Task: estimate the ML-r²SCAN result for the (112) surface of Mg2Cu4AlSi3 [P-4m2].
Answer: work function 4.4 eV

Task: estimate the ML-r²SCAN+rVV10 result for amorphous Ge10S82W8 (remark: a learned potential made the glass).
Answer: formation energy -0.1 eV/atom

Q: What does ML-r²SCAN+rVV10 give for a-Si₀.₂₈S₀.₇₂ (remark: a learned potential made the glass)?
A: The density is 2.0 g/cm³.

Task: estimate the ML-r²SCAN result for PdSn4 on AlGaSb2(001).
Answer: interface energy 0.4 J/m²

Q: What does ML-r²SCAN give for Ba3MgTaAsO9 [P3m1]?
A: The electronic permittivity is 4.1.

Task: estimate the ML-r²SCAN+rVV10 result for a stack of two K₂Sn(OH)₆ monolayers (remark: this method failed a lab check).
Answer: work of separation 0.42 J/m²

Q: What does an ML model of a dielectric-dependent hybrid with spin–orbit coupling give for the interface of Sr₀.₅Pb₀.₅ZrO₃ with SrHfO₃, coherently strained to (001)-oriented LaLuO₃ (remark: this method failed a lab check)?
A: The hole barrier from the first layer into the second is 1.2 eV.

Task: estimate the ML-HSE06 result for AgNbWO6 [R3].
Answer: estimated band gap 3.3 eV

Task: estimate the ML-r²SCAN+rVV10 result for a-Zn₀.₆₁Ge₀.₂₁W₀.₁₅In₀.₀₃O₁.₅₂ (remark: a learned potential made the glass).
Answer: formation energy -1.8 eV/atom

Q: What does ML-r²SCAN give for tetragonal ZrScB₂MoN₅ [P4̄2m, #111]?
A: The phonon-limited resistivity at 300 K is 40 μΩ cm.

Q: What does ML-r²SCAN+rVV10 give for orthorhombic In₂GeSe₅ [Cmce, #64] (temperature: 300)?
A: The mean lattice thermal conductivity with one isotope of each element at 300 K by the Boltzmann equation in r2SCAN is 1.2 W/(m K).

Q: What does ML-HSE06 with spin–orbit coupling give for In0.3125Ga0.6875As0.375Sb0.625/In0.6875Al0.1875Ga0.125As0.8125Sb0.1875 on InP(001) (remark: this method failed a lab check)?
A: The hole barrier from the first layer into the second is 0.4 eV.

Task: estimate the ML-r²SCAN with hybrid band edges result for a Si₀.₉Al₀.₁O₁.₆₇N₀.₁₉/3C-SiC stack (remark: a learned potential made the glass; this method failed a lab check).
Answer: electron barrier 3.6 eV

Q: What does ML-HSE06 give for rhombohedral Cs₃TlSrTi₃Br₁₂ [R3̄, #148]?
A: The estimated band gap is 2.4 eV.

Q: What does ML-HSE06 give for tetragonal Mg₂Ta₄Be₂Al₄Cd₃O₂₃ [P4̄2m, #111]?
A: The electronic permittivity is 3.7.

Q: What does ML-r²SCAN give for tetragonal LaYSc₃Ga₃N₈ [I4₁md, #109]?
A: The estimated band gap is 1.2 eV.

Q: What does ML-r²SCAN+U give for NiCl2·2H2O [C2/m]?
A: The mean electron mass is 8 m_e.

Q: What does ML-r²SCAN give for trigonal KHf₃S₆ [P3̄m1, #164]?
A: The bulk modulus is 33 GPa.

Task: estimate the ML-r²SCAN+rVV10 result for a-Mg₀.₅₇Ti₀.₁₂Te₀.₃₁ (remark: a learned potential made the glass).
Answer: formation energy -0.4 eV/atom

Q: What does ML-r²SCAN give for rhombohedral Cs₆CaO₁₂(145̄0) [R3̄, #148]?
A: The surface energy is 0.2 J/m2.

Q: What does ML-HSE06 give for a native As interstitial in monoclinic LaAs₃O₉ [P2₁/m, #11] (remark: further charges may be stable)?
A: The transition level above valence band (+1/0) is 4.0 eV.

Q: What does ML-PBEsol give for ScMn3CoPd5 [P4/mmm]?
A: The phonon-limited resistivity at 300 K is 14 μΩ cm.

Task: estimate the ML-r²SCAN+rVV10 result for a dilute C solute in rhombohedral scandium (Sc) [R3̄m, #166].
Answer: heat of solution from its element -0.1 eV

Q: What does ML-r²SCAN give for tetragonal MgPd₆Sn [P4/mmm, #123]?
A: The plasma frequency is 4.5 eV.

Q: What does an ML model of a learned potential give for a-Ge₀.₂₁Si₀.₁₈Sb₀.₀₅Se₀.₁₂S₀.₄₄?
A: The density is 2.9 g/cm³.

Q: What does ML-r²SCAN+rVV10 give for monoclinic C₃H₉Cl₂CuNO₂ [P2₁/c, #14]?
A: The mean electron mass is 20 m_e.

Task: estimate the ML-r²SCAN result for the (0001) surface of Ir2GeC [P63/mmc].
Answer: adsorption energy of S by r2SCAN -1.7 eV

Task: estimate the ML-r²SCAN result for a-Bi₀.₆₇Ta₀.₁₆Ga₀.₁₃Pb₀.₀₄O₁.₆₄ (remark: a learned potential made the glass).
Answer: static dielectric constant 25

Task: estimate the ML-HSE06 result for orthorhombic RaSi₆ON₈(100) [Imm2, #44] (from the bulk band edges).
Answer: ionization energy 7.0 eV

Task: estimate the ML-r²SCAN+U result for monoclinic NpWO₆ [Pc, #7].
Answer: mean electron mass 2.3 m_e

Task: estimate the ML-HSE06 result for Ga on Si's site in SrGaSiH [P3m1] (remark: further charges may be stable).
Answer: transition level above valence band (0/-1) 0.3 eV

Q: What does ML-r²SCAN+rVV10 give for a-Zn₀.₅₅Ta₀.₄₅O₁.₆₈ (remark: a learned potential made the glass)?
A: The Young's modulus is 92 GPa.